At the ML-RPBE level, the (001) surface of La4AgGaO in Cmcm shows an adsorption energy of H by RPBE of -0.65 eV.

According to ML-r²SCAN, a (100) slab of tetragonal Pt12Mg5 in P4/n has an adsorption energy of F by r2SCAN of -1.04 eV.